Learned estimates of DFT results for real and hypothetical materials (not simulated directly):

Q: What does ML-r2SCAN+rVV10 with HSE06 band edges give for Sn (100) on top of PbWO$_4$ (001)?
A: The Φ$_{Bn}$ is 1.13 eV.

Task: estimate the ML-r2SCAN+rVV10 with HSE06 band edges result for Mg(0001) on BaO-ended BaSnO3(001) (cubic perovskite structure).
Answer: Φ$_{Bn}$ -0.65 eV

Q: What does ML-r2SCAN+rVV10 with HSE06 band edges give for AgMg (110) on top of rutile-structured SiO$_2$ (110)?
A: The Φ$_{Bn}$ is 2.91 eV.

Q: What does ML-r2SCAN+rVV10 with HSE06 band edges give for NiAl (110) on top of Li$_3$PO$_4$ (010)?
A: The Φ$_{Bn}$ is 4.18 eV.

Task: estimate the ML-r2SCAN+rVV10 with HSE06 band edges result for Tl (0001) on top of LiAlO$_2$ (100).
Answer: Φ$_{Bn}$ 2.02 eV

Task: estimate the ML-r2SCAN+rVV10 with HSE06 band edges result for Cu$_3$Au (111) on top of PbF$_2$ (110).
Answer: Φ$_{Bn}$ 2.53 eV

Task: estimate the ML-r2SCAN+rVV10 with HSE06 band edges result for Y (0001) on top of Y$_2$SiO$_5$ (001).
Answer: Φ$_{Bn}$ 1.84 eV

Task: estimate the ML-r2SCAN+rVV10 with HSE06 band edges result for Pb(111) on CdF2(110) (fluorite structure).
Answer: Φ$_{Bn}$ 0.54 eV

Task: estimate the ML-r2SCAN+rVV10 with HSE06 band edges result for Cu (111) on top of Y$_2$SiO$_5$ (001).
Answer: Φ$_{Bn}$ 3.39 eV

Task: estimate the ML-r2SCAN+rVV10 with HSE06 band edges result for Ni (111) on top of Zr-terminated CaZrO$_3$ (010).
Answer: Φ$_{Bn}$ 2.45 eV

Task: estimate the ML-r2SCAN+rVV10 with HSE06 band edges result for Ag (111) on top of α-cristobalite-structured SiO$_2$ (101).
Answer: Φ$_{Bn}$ 3.64 eV

Task: estimate the ML-r2SCAN+rVV10 with HSE06 band edges result for CuPd (110) on top of LaInO$_3$ (100).
Answer: Φ$_{Bn}$ 1.91 eV